Surrogate-model predictions

At the surrogate r2SCAN+rVV10 level, the cubic Sr₃SnO (110)/monoclinic NbAs₂ (001) interface shows an interfacial work of separation of 1.78 J m-2.
At the surrogate r2SCAN+rVV10 level, the cubic HoTl (111)/orthorhombic RuB₂ (001) interface shows an interfacial work of separation of 3.46 J m-2.
According to surrogate r2SCAN+rVV10, the rhombohedral TlBiS₂ (10-14)/chalcopyrite ZnSnSb₂ (110) interface has an interfacial work of separation of 0.65 J m-2.
At the surrogate r2SCAN+rVV10 level, the orthorhombic SrSn (111)/cubic ScPtSb (100) interface (remark: this method failed a lab check: work of separation) shows an interfacial work of separation of 1.3 J m-2.
At the surrogate r2SCAN+rVV10 level, the orthorhombic YSi (010)/orthorhombic Ni₂Ge (100) interface shows an interfacial work of separation of 3.05 J m-2.
According to surrogate r2SCAN+rVV10, F-43m NiMnSb(111) on P-3m1 CaO2H2(0001) (remark: this method failed a lab check: work of separation) has an interfacial work of separation of 1.03 J m-2.
According to surrogate r2SCAN+rVV10, Si₂N₂O (010) with a NiAl (110) overlayer (remark: this method failed its lab check) has an interfacial work of separation of 1.98 J m-2.
At the surrogate r2SCAN+rVV10 level, the D88 Ti₅Si₃ (10-10)/orthorhombic Rb₂S₃ (100) interface (remark: this method failed a lab check: work of separation) shows an interfacial work of separation of 2.17 J m-2.
At the surrogate r2SCAN+rVV10 level, the orthorhombic YGe (111)/oP₁₀-CrB₄ (001) interface shows an interfacial work of separation of 2.75 J m-2.
At the surrogate r2SCAN+rVV10 level, the tetragonal Ba₂PbO₄ (001)/orthorhombic RuAs₂ (101) interface shows an interfacial work of separation of 1.51 J m-2.
At the surrogate r2SCAN+rVV10 level, the cubic LaB₆ (111)/orthorhombic Ag₃Sn (100) interface shows an interfacial work of separation of 1.29 J m-2.
At the surrogate r2SCAN+rVV10 level, the cubic BAs (111)B/tetragonal La₂Pd₂O₅ (100) interface shows an interfacial work of separation of 1.84 J m-2.
At the surrogate r2SCAN+rVV10 level, the orthorhombic antiperovskite Ba₃GeO (010)/orthorhombic BaI₂ (100) interface shows an interfacial work of separation of 0.55 J m-2.
At the surrogate r2SCAN+rVV10 level, the cubic MgSe₂ (100)/cubic PbSe (110) interface shows an interfacial work of separation of 0.4 J m-2.
At the surrogate r2SCAN+rVV10 level, Pbcn W2C(101) on R-3m RbDyO2(0001) (remark: this method failed a lab check: work of separation) shows an interfacial work of separation of 0.56 J m-2.
According to surrogate r2SCAN+rVV10, R3m Sb2TeSe2(0001) on 4H SiC(0001)B has an interfacial work of separation of 0.67 J m-2.
According to surrogate r2SCAN+rVV10, the tetragonal AgAuF₄ (112)/cubic Si (111) interface has an interfacial work of separation of 3.93 J m-2.
According to surrogate r2SCAN+rVV10, the hexagonal Sr (10-10)/fluorite-type DyH₂ (110) interface has an interfacial work of separation of 0.92 J m-2.
According to surrogate r2SCAN+rVV10, P21/m In6S7(100) on F-43m GaAs(110) has an interfacial work of separation of 0.9 J m-2.
According to surrogate r2SCAN+rVV10, I41md TaP(101) on P42/mnm IrO2(100) has an interfacial work of separation of 3.67 J m-2.
At the surrogate r2SCAN+rVV10 level, Pd(111) on Li3PO4(010) (lithiophosphate structure) (remark: this method failed a lab check: a work of adhesion's change between two substrates) shows an interfacial work of separation of 0.75 J m-2.
According to surrogate r2SCAN+rVV10, P63/mmc Ru(10-10) on Fm-3m KI(110) (remark: this method failed a lab check: work of separation) has an interfacial work of separation of 0.82 J m-2.
According to surrogate r2SCAN+rVV10, the tetragonal PaAs₂ (001)/orthorhombic BaZnOS (010) interface (remark: this method failed a lab check: work of separation) has an interfacial work of separation of 0.78 J m-2.
At the surrogate r2SCAN+rVV10 level, the tetragonal Ta₂Si (101)/rhombohedral CuRhO₂ (01-12) interface (remark: this method failed a lab check: work of separation) shows an interfacial work of separation of 3.22 J m-2.